- β-Al1.5In0.25Ga0.25O3/β-Al1.25In0.25Ga0.5O3 on β-In0.25Ga1.75O3(010): an ML model of a dielectric-dependent hybrid with spin–orbit coupling (remark: this method failed a lab check) electron barrier from the first layer into the second -0.22 eV
- β-Al1.5In0.25Ga0.25O3/β-Al0.25In0.25Ga1.5O3 on β-Al0.75In0.5Ga0.75O3(010): an ML model of a dielectric-dependent hybrid with spin–orbit coupling (remark: this method failed a lab check) electron barrier from the first layer into the second -0.92 eV
- junction between BaxPb1−xZrO3 (x = 0.5) and KTaxSb1−xO3 (x = 0.5) on a (001) PrScO3 substrate: an ML model of a dielectric-dependent hybrid with spin–orbit coupling (remark: this method failed a lab check) electron barrier from the first layer into the second -0.42 eV
- junction between strontium zirconate and lead metastannate on a (001) PbHfO3 substrate: an ML model of a dielectric-dependent hybrid with spin–orbit coupling (remark: this method failed a lab check) electron barrier from the first layer into the second -1.94 eV
- K0.5Na0.5NbO3/Sr0.5Pb0.5Zr0.5Hf0.5O3 on K0.5Ag0.5Ta0.25Nb0.75O3(001): an ML model of a dielectric-dependent hybrid with spin–orbit coupling (remark: this method failed a lab check) electron barrier from the first layer into the second 1.88 eV
- β-Al0.5In0.5GaO3/β-Al1.5In0.5O3 on β-Al0.25Ga1.75O3(010): an ML model of a dielectric-dependent hybrid with spin–orbit coupling (remark: this method failed a lab check) electron barrier from the first layer into the second 0.95 eV
- junction between BaHfxSn1−xO3 (x = 0.5) and silver tantalate on a (001) KTa0.5Nb0.5O3 substrate: an ML model of a dielectric-dependent hybrid with spin–orbit coupling (remark: this method failed a lab check) electron barrier from the first layer into the second -2.54 eV
- junction between AgTaxNb1−xO3 (x = 0.25) and sodium niobate on a (001) SrTiO3 substrate: an ML model of a dielectric-dependent hybrid with spin–orbit coupling (remark: this method failed a lab check) electron barrier from the first layer into the second 0.20 eV
- junction between β-(AlxGa1−x)2O3 (x = 0.25) and β-Al0.25In0.25Ga1.5O3 on a (010) β-In0.25Ga1.75O3 substrate: an ML model of a dielectric-dependent hybrid with spin–orbit coupling (remark: this method failed a lab check) electron barrier from the first layer into the second -0.42 eV
- junction between β-(AlxIn1−x)2O3 (x = 0.75) and β-AlGaO3 on a (−201) β-Al0.5In0.5GaO3 substrate: an ML model of a dielectric-dependent hybrid with spin–orbit coupling (remark: this method failed a lab check) electron barrier from the first layer into the second -0.28 eV
- junction between lead titanate and calcium zirconate on a (001) CaTiO3 substrate: an ML model of a dielectric-dependent hybrid with spin–orbit coupling (remark: this method failed a lab check) electron barrier from the first layer into the second 2.34 eV
- junction between β-Al1.25In0.5Ga0.25O3 and β-(AlxGa1−x)2O3 (x = 0.75) on a (010) β-Ga2O3 substrate: an ML model of a dielectric-dependent hybrid with spin–orbit coupling (remark: this method failed a lab check) electron barrier from the first layer into the second 1.07 eV
- β-Al0.25In0.25Ga1.5O3/β-AlGaO3 on β-Al1.5In0.5O3(−201): an ML model of a dielectric-dependent hybrid with spin–orbit coupling (remark: this method failed a lab check) electron barrier from the first layer into the second 0.69 eV
- junction between β-(AlxGa1−x)2O3 (x = 0.125) and β-Ga2O3 on a (010) β-Al2O3 substrate: an ML model of a dielectric-dependent hybrid with spin–orbit coupling (remark: this method failed a lab check) electron barrier from the first layer into the second -0.29 eV
- β-Al1.5In0.5O3/β-In0.25Ga1.75O3 on β-Al1.5In0.25Ga0.25O3(010): an ML model of a dielectric-dependent hybrid with spin–orbit coupling (remark: this method failed a lab check) electron barrier from the first layer into the second -1.06 eV
- junction between β-(InxGa1−x)2O3 (x = 0.25) and β-AlGaO3 on a (010) β-Ga2O3 substrate: an ML model of a dielectric-dependent hybrid with spin–orbit coupling (remark: this method failed a lab check) electron barrier from the first layer into the second 1.59 eV
- junction between lead hafnate and lead titanate on a (001) KNbO3 substrate: an ML model of a dielectric-dependent hybrid with spin–orbit coupling (remark: this method failed a lab check) electron barrier from the first layer into the second -0.35 eV
- KNb0.75Sb0.25O3/KTaO3 on La0.5Y0.5ScO3(001): an ML model of a dielectric-dependent hybrid with spin–orbit coupling (remark: this method failed a lab check) electron barrier from the first layer into the second 0.58 eV
- junction between potassium niobate and strontium hafnate on a (001) LaAl0.5Y0.5O3 substrate: an ML model of a dielectric-dependent hybrid with spin–orbit coupling (remark: this method failed a lab check) electron barrier from the first layer into the second 3.08 eV
- junction between β-Al0.5In0.25Ga1.25O3 and β-(AlxGa1−x)2O3 (x = 0.375) on a (001) β-Al1.5In0.25Ga0.25O3 substrate: an ML model of a dielectric-dependent hybrid with spin–orbit coupling (remark: this method failed a lab check) electron barrier from the first layer into the second 0.51 eV
- junction between BaxSr1−xZrO3 (x = 0.5) and BaSnxTi1−xO3 (x = 0.25) on a (001) SrSnO3 substrate: an ML model of a dielectric-dependent hybrid with spin–orbit coupling (remark: this method failed a lab check) electron barrier from the first layer into the second -1.58 eV
- junction between β-AlInxGa1−xO3 (x = 0.5) and β-(AlxGa1−x)2O3 (x = 0.375) on a (010) β-Ga2O3 substrate: an ML model of a dielectric-dependent hybrid with spin–orbit coupling (remark: this method failed a lab check) electron barrier from the first layer into the second 0.74 eV
- junction between silver tantalate and sodium niobate on a (001) La0.5Bi0.5Ga0.75In0.25O3 substrate: an ML model of a dielectric-dependent hybrid with spin–orbit coupling (remark: this method failed a lab check) electron barrier from the first layer into the second -0.50 eV
- junction between β-Al1.25In0.25Ga0.5O3 and β-Al0.5In0.25Ga1.25O3 on a (010) β-Al0.25In0.25Ga1.5O3 substrate: an ML model of a dielectric-dependent hybrid with spin–orbit coupling (remark: this method failed a lab check) electron barrier from the first layer into the second -0.50 eV